Surrogate-model predictions

When Zr5Ge3(0001) covered by Pt3Te4(0001) is calculated with estimated r²SCAN+rVV10, the W_sep is 1.96 J/m2.
We ran estimated r²SCAN+rVV10 on P63/mcm Zr5Al3C(10-10) on Cmcm HfSi2(021) and found that its W_sep is 3.12 J/m2.
When Co2MnSn(111) covered by PdAs2(111) is calculated with estimated r²SCAN+rVV10, the W_sep is 3.37 J/m2.
We ran estimated r²SCAN+rVV10 on Y2C(0001) covered by Ba3SnO(110) and found that its W_sep is 0.63 J/m2.
We ran estimated r²SCAN+rVV10 on P63/mmc PtSn(10-10) on I4/mcm Hf2Si(101) and found that its W_sep is 2.77 J/m2.
We ran estimated r²SCAN+rVV10 on P63/mmc Ti(10-11) on P4/nmm LaOBr(001) (remark: this method failed a lab check: work of separation) and found that its W_sep is 0.72 J/m2.
We ran estimated r²SCAN+rVV10 on I41/amd Sn(110) on Fm-3m Pb(111) and found that its W_sep is 1.07 J/m2.
When P41212 Ti5Si4(001) on Fm-3m HfC(100) is calculated with estimated r²SCAN+rVV10, the W_sep is 3.11 J/m2.
We ran estimated r²SCAN+rVV10 on P63/mmc Pm(0001) on P63/mmc Ta3AlC2(0001) and found that its W_sep is 3.4 J/m2.
When TiAl(101) on ZrO2(111) (baddeleyite structure) is calculated with estimated r²SCAN+rVV10 (remark: this method failed a lab check: a work of adhesion's change between two substrates), the W_sep is 1.77 J/m2.
We ran estimated r²SCAN+rVV10 on a Pd(111) coating on ZnTiO3(10−14) (remark: this method failed a lab check: a work of adhesion's change between two substrates) and found that its W_sep is 1.22 J/m2.
When Cs2HgO2(110) covered by RuAl(100) is calculated with estimated r²SCAN+rVV10 (remark: this method failed a lab check: work of separation), the W_sep is 1.59 J/m2.